Predictions of a model fitted to DFT for known or invented materials

Calculations on Pb6Se5S (space group C2/m) (at 300 K) with ML-r2SCAN yield a heat-capacity-weighted phonon–phonon linewidth in per cent of frequency of 7.9.
Calculations on PdSr2O4 (space group P4122, no. 91) (at a temperature of 300 K) with ML-r2SCAN yield a heat-capacity-weighted phonon–phonon linewidth in per cent of frequency of 1.6.
Calculations on MgGa4Se7 (space group Imm2) (at 300 K) with ML-r2SCAN+rVV10 yield a heat-capacity-weighted phonon–phonon linewidth in per cent of frequency of 0.9.
With ML-r2SCAN+rVV10, we obtain for MoO8P2 (space group C2/m, no. 12) (at a temperature of 300 K) a heat-capacity-weighted phonon–phonon linewidth in per cent of frequency of 2.2.
Calculations on Nd4Al3SbO12 (space group P63mc) (at 300 K) with ML-r2SCAN yield a heat-capacity-weighted phonon–phonon linewidth in per cent of frequency of 3.1.
Calculations on CaRaP2 (space group P-6m2, no. 187) (at a temperature of 300 K) with ML-r2SCAN+rVV10 yield a heat-capacity-weighted phonon–phonon linewidth in per cent of frequency of 2.0.
With ML-r2SCAN+U, we obtain for double perovskite NbCoSr2O6 (space group Fm-3m, no. 225) (at a temperature of 300 K) a heat-capacity-weighted phonon–phonon linewidth in per cent of frequency of 1.9.
With ML-r2SCAN, we obtain for Sr4W4S11 (space group P1) (at 300 K) a heat-capacity-weighted phonon–phonon linewidth in per cent of frequency of 2.1.